These calculated values have been blurred a little, so none is exact.

Within approximate r2SCAN (Ansatz, on a learned potential's structure, coarse mesh), the ΔE_seg per defect for a Σ5(310) grain boundary in Mo with C at interstitial site 1, O at interstitial site 2 and substitutional C at the tight site comes to -1.75 eV.
Within the approximate HSE06 approximation, the association energy for neutral pair from neutral constituents (positive if bound) for lithium replacing gallium next to cadmium replacing gallium in wurtzite gallium nitride (P6_3mc) (remark: the host may rearrange around Cd_Ga–Li_Ga(0)) takes the value about 1.1 eV.
The ΔE_seg per defect obtained with approximate r2SCAN for the Ru(20-21) GB with C_i at site 2 is -1.21 eV.
Going by approximate HSE06, the association energy for p-type limit, E_F = E_v (positive if bound) for zinc replacing indium next to oxygen replacing phosphorus in zinc-blende indium phosphide (F-43m) should be 1.11 eV.
When a bilayer with GaS on top of InSe (remark: this method failed a lab check: barrier for holes) is treated with approximate r2SCAN+rVV10 with HSE06 band edges, the barrier height for holes going from InSe to GaS is about 0.42 eV.
What does approximate r2SCAN+rVV10 with HSE06 band edges give for the barrier height for electrons going from SnS to HgI2 of HgI2 on SnS? about -1.01 eV.
Here the segregation energy relative to the bulk for the As impurity occupying Si site 1 in atomic plane 1 of an amorphous Ti0.62(Si,Ge)0.38 contact to Si0.5Ge0.5 (sample 3, neighbouring atoms: 3 Ti, 2 Ge and 1 Si) is given by approximate r2SCAN (VASP, unrelaxed) as -1.08 eV.
Next is C on O's site next to interstitial H in HfZrO4 (Pc, an ordered alloy), where approximate HSE06 puts the association energy for neutral pair from neutral constituents (positive if bound) at about 3.2 eV.
Within the approximate PBE0 approximation, the trap level E_t − E_v (0/2+) for an interstitial hydrogen atom next to an interstitial hydrogen atom in monoclinic zirconium dioxide takes the value 3.5 eV.
As for a vacant aluminum site next to silicon replacing aluminum in corundum (aluminum oxide) (remark: Si_Al–v_Al can rearrange into a lower defect; v_Al can rearrange into a lower defect), the association energy for (Si(Al)–Va(Al))⁰ from Si(Al)⁺ + Va(Al)⁻ (positive if bound) with approximate HSE06 comes out at 0.85 eV.
In approximate HSE06, the metastable trap depth E_c − E_t (4-/3-) associated with tantalum replacing hafnium next to carbon replacing oxygen in ferroelectric orthorhombic hafnia is 0.33 eV.
What does approximate r2SCAN+rVV10 with HSE06 band edges give for the n-type Schottky barrier height of the Ru(0001) (P6_3/mmc)/Mg2Ge(111) (Fm-3m) interface (remark: this method failed a lab check: a barrier's change between two metals on one substrate)? about -0.40 eV.
Next is Ni in the Ag matrix (T = 800 K), where approximate r2SCAN puts the most negative segregation energy at -0.33 eV.
Property: barrier height for holes going from WSTe to PtSeS; system: a bilayer with PtSeS on top of WSTe (remark: unreliable, as it has next to no gap; this method failed a lab check: barrier for holes); approximate r2SCAN+rVV10 with HSE06 band edges value: 2.04 eV.
Question: For strontium replacing lanthanum in rhombohedral perovskite LAO, what is the trap depth E_c − E_t (0/+) in approximate HSE06? Answer: 5.3 eV.
Approximate r2SCAN+rVV10 with HSE06 band edges puts the barrier height for holes going from PbTiO3 to MgTe for PbTiO3(100) (P4mm) on a MgTe(11-20) (P6_3mc) substrate at about -2.21 eV.
